Mg2IrCu in Fm-3m | ML-r2SCAN | small-sphere absorption in water over the 700–1350 nm range 3.5 μm²/μm³
GePdSTi in P4/nmm | ML-r2SCAN | small-sphere absorption in water over the 700–1350 nm range 5.1 μm²/μm³